Estimated by a model fitted to DFT

Q: What does ML-predicted r²SCAN+rVV10 give for a hexagonal Hf(0001)/hexagonal Y5Si3(0001) stack?
A: The work per unit area to separate the interface into two free surfaces is 3 J m⁻².

Task: estimate the ML-predicted r²SCAN+rVV10 result for a monoclinic BiVO4(010)/hexagonal AlN(10-10) stack.
Answer: work per unit area to separate the interface into two free surfaces 2.1 J m⁻²

Q: What does ML-predicted r²SCAN+rVV10 give for Pnma NiSi(011) on Fd-3m C(100) (remark: this method failed a lab check: work of separation)?
A: The work per unit area to separate the interface into two free surfaces is 3.3 J m⁻².

Task: estimate the ML-predicted r²SCAN+rVV10 result for a hexagonal Pt2B(0001)/trigonal SrGeTeO6(0001) stack (remark: this method failed a lab check: work of separation).
Answer: work per unit area to separate the interface into two free surfaces 0.7 J m⁻²

Task: estimate the ML-predicted r²SCAN+rVV10 result for Fd-3m LaNi2(100) on Fm-3m LaS(100).
Answer: work per unit area to separate the interface into two free surfaces 1.5 J m⁻²

Task: estimate the ML-predicted r²SCAN+rVV10 result for monazite-structured LaPO4(001) covered by Pd(001) (remark: this method failed a lab check: a work of adhesion's change between two substrates).
Answer: reversible work per unit area to separate the interface into two free surfaces 0.9 J m⁻²

Q: What does ML-predicted r²SCAN+rVV10 give for P63/mmc Nb2GaC(0001) on Fm-3m Rh(110)?
A: The work per unit area to separate the interface into two free surfaces is 6 J m⁻².

Q: What does ML-predicted r²SCAN+rVV10 give for a cubic ScPt3(100)/hexagonal Ti(10-10) stack?
A: The work per unit area to separate the interface into two free surfaces is 5.8 J m⁻².

Task: estimate the ML-predicted r²SCAN+rVV10 result for I4/mmm Ba2PbO4(110) on R-3m NaRhO2(0001).
Answer: work per unit area to separate the interface into two free surfaces 1.1 J m⁻²

Task: estimate the ML-predicted r²SCAN+rVV10 result for P212121 As2O5(100) on I-42m Cu2ZnSiTe4(001).
Answer: work per unit area to separate the interface into two free surfaces 1.4 J m⁻²

Task: estimate the ML-predicted r²SCAN+rVV10 result for a cubic YPt3(111)/rhombohedral NiCl2(0001) stack (remark: this method failed a lab check: work of separation).
Answer: work per unit area to separate the interface into two free surfaces 0.6 J m⁻²

Q: What does ML-predicted r²SCAN+rVV10 give for an orthorhombic Fe3Al2Si4(001)/hexagonal CaIn2P2(0001) stack (remark: this method failed a lab check: work of separation)?
A: The work per unit area to separate the interface into two free surfaces is 2 J m⁻².

Q: What does ML-predicted r²SCAN+rVV10 give for Nb(110) on TaSi2(10−11) (C40 structure) (remark: this method has passed no lab check, and failed one on pairs that react)?
A: The reversible work per unit area to separate the interface into two free surfaces is 4 J m⁻².

Task: estimate the ML-predicted r²SCAN+rVV10 result for a monoclinic CuAl(10-1)/tetragonal Ca3BN3(110) stack (remark: this method failed a lab check: work of separation).
Answer: work per unit area to separate the interface into two free surfaces 1.6 J m⁻²

Q: What does ML-predicted r²SCAN+rVV10 give for Fm-3m NdSb(100) on P213 RuSi(110) (remark: this method failed a lab check: work of separation)?
A: The work per unit area to separate the interface into two free surfaces is 2 J m⁻².

Q: What does ML-predicted r²SCAN+rVV10 give for a cubic LiGa(111)/tetragonal SnO(001) stack (remark: this method failed a lab check: work of separation)?
A: The work per unit area to separate the interface into two free surfaces is 0.4 J m⁻².

Task: estimate the ML-predicted r²SCAN+rVV10 result for Cmcm LaRh(010) on P63/mmc TaS2(0001).
Answer: work per unit area to separate the interface into two free surfaces 1.9 J m⁻²

Q: What does ML-predicted r²SCAN+rVV10 give for a cubic VIr3(111)/rhombohedral Ba3P2O8(0001) stack (remark: this method failed a lab check: work of separation)?
A: The work per unit area to separate the interface into two free surfaces is 0.7 J m⁻².

Q: What does ML-predicted r²SCAN+rVV10 give for a tetragonal CuInSe2(110)/hexagonal CaIn2P2(10-10) stack?
A: The work per unit area to separate the interface into two free surfaces is 0.5 J m⁻².

Q: What does ML-predicted r²SCAN+rVV10 give for an orthorhombic Zr2Se(100)/tetragonal CoPt(001) stack?
A: The work per unit area to separate the interface into two free surfaces is 3.7 J m⁻².

Task: estimate the ML-predicted r²SCAN+rVV10 result for a hexagonal Si3N4(10-10)/tetragonal CdAs2(110) stack.
Answer: work per unit area to separate the interface into two free surfaces 0.8 J m⁻²

Task: estimate the ML-predicted r²SCAN+rVV10 result for Fm-3m ScS(100) on Fm-3m LaMg3(100).
Answer: work per unit area to separate the interface into two free surfaces 1.2 J m⁻²

Task: estimate the ML-predicted r²SCAN+rVV10 result for a cubic Ta(111)/orthorhombic Cu3Ge(100) stack.
Answer: work per unit area to separate the interface into two free surfaces 3.7 J m⁻²

Task: estimate the ML-predicted r²SCAN+rVV10 result for Fd-3m LiZn(100) on P4/mmm TiAlN2(001) [rock salt (100)].
Answer: work per unit area to separate the interface into two free surfaces 2.3 J m⁻²

Task: estimate the ML-predicted r²SCAN+rVV10 result for a tetragonal Pt3Ge(112)/orthorhombic LaGaO3(001) stack (remark: this method failed a lab check: work of separation).
Answer: work per unit area to separate the interface into two free surfaces 1.4 J m⁻²

Task: estimate the ML-predicted r²SCAN+rVV10 result for a cubic V(111)/tetragonal BaCu2O2(100) stack (remark: this method failed a lab check: work of separation).
Answer: work per unit area to separate the interface into two free surfaces 2.7 J m⁻²

Task: estimate the ML-predicted r²SCAN+rVV10 result for a cubic TmIn3(100)/tetragonal V8N(100) stack.
Answer: work per unit area to separate the interface into two free surfaces 3.4 J m⁻²

Task: estimate the ML-predicted r²SCAN+rVV10 result for Im-3m Fe(100) on I-4 ZnAl2Se4(001) (remark: this method failed a lab check: work of separation).
Answer: work per unit area to separate the interface into two free surfaces 1.4 J m⁻²

Q: What does ML-predicted r²SCAN+rVV10 give for P63/mmc ZrNi3(10-10) on I-42d ZnCN2(100) (remark: this method failed a lab check: work of separation)?
A: The work per unit area to separate the interface into two free surfaces is 1.7 J m⁻².

Task: estimate the ML-predicted r²SCAN+rVV10 result for I4/mmm Dy2O2Te(102) on Pnma MoO3(100).
Answer: work per unit area to separate the interface into two free surfaces 0.9 J m⁻²

Task: estimate the ML-predicted r²SCAN+rVV10 result for Pa-3 MgSe2(110) on Fm-3m K2S(110).
Answer: work per unit area to separate the interface into two free surfaces 0.6 J m⁻²

Task: estimate the ML-predicted r²SCAN+rVV10 result for a rhombohedral BaNiF6(11-20)/tetragonal PtS(110) stack.
Answer: work per unit area to separate the interface into two free surfaces 0.7 J m⁻²